Estimated by a model fitted to DFT

## anatase TiO2 (space group I41/amd), C on O's site next to P on Ti's site
ML-DFT-HSE06 results
remark: shallow levels aren't counted
transition level above valence band (+1/-1): 3.35 eV

## monoclinic ZrO2, complex formed by manganese replacing zirconium and the nitrogen interstitial
ML-estimated DFT-HSE06 results
remark: shallow levels aren't counted
transition level above valence band (-2/-3): 3.45 eV

## 4H-SiC, complex formed by magnesium replacing silicon and palladium replacing carbon
ML-DFT-HSE06 results
remark: shallow levels aren't counted
transition level above valence band (+1/0): 1.06 eV

## low quartz (SiO2), complex formed by antimony replacing silicon and the chromium interstitial
ML-predicted DFT-HSE06 results
remark: shallow levels aren't counted
transition level above valence band (-1/-2): 7.76 eV

## ZB GaAs, complex formed by the beryllium interstitial and the chromium interstitial
ML-DFT-HSE06 results
remark: shallow levels aren't counted
transition level above valence band (+2/+1): 0.88 eV

## zinc-blende ZnSe (space group F-43m), complex formed by nitrogen replacing selenium and the chromium interstitial
ML-estimated DFT-HSE06 results
remark: shallow levels aren't counted
transition level above valence band (+1/0): 1.09 eV

## c-In2O3, complex formed by fluorine replacing oxygen and the copper interstitial
ML-predicted DFT-HSE06 results
remark: shallow levels aren't counted
transition level above valence band (+3/+2): 1.03 eV

## β-Si3N4 (space group P63/m), Al on Si's site next to Na on Si's site
surrogate DFT-HSE06 results
remark: shallow levels aren't counted
transition level above valence band (0/-1): 1.08 eV

## cubic Sc2O3 (space group Ia-3), complex formed by carbon replacing oxygen and the hydrogen interstitial
surrogate DFT-HSE06 results
remark: shallow levels aren't counted
transition level above valence band (+1/-1): 2.97 eV

## ordered Hf0.5Zr0.5O2 (space group Pc), complex formed by aluminum replacing hafnium and the nitrogen interstitial, ordered alloy phase
estimated DFT-HSE06 results
remark: shallow levels aren't counted
transition level above valence band (-1/-2): 3.02 eV

## monoclinic HfO2 (space group P2_1/c), complex formed by nitrogen replacing oxygen and rhenium replacing hafnium
ML-predicted DFT-HSE06 results
remark: shallow levels aren't counted
transition level above valence band (+1/0): 3.12 eV

## diamond cubic Si (space group Fd-3m), Te on Si's site next to interstitial Fe
ML-estimated DFT-HSE06 results
remark: shallow levels aren't counted
transition level above valence band (+1/0): 0.89 eV

## α-Al2O3 (space group R-3c), complex formed by the manganese interstitial and the oxygen self-interstitial
ML-predicted DFT-HSE06 results
remark: shallow levels aren't counted
transition level above valence band (+3/+2): 1.63 eV

## zinc-blende InP (space group F-43m), interstitial H next to interstitial Ni
ML-estimated DFT-HSE06 results
remark: shallow levels aren't counted
transition level above valence band (+1/-1): 1.23 eV

## 2H-AlN, complex formed by a vacant nitrogen site and the vanadium interstitial
surrogate DFT-HSE06 results
remark: shallow levels aren't counted
transition level above valence band (0/-1): 4.47 eV

## hexagonal La2O3 (space group P-3m1), complex formed by strontium replacing lanthanum and the manganese interstitial
surrogate DFT-HSE06 results
remark: shallow levels aren't counted
transition level above valence band (0/-1): 3.66 eV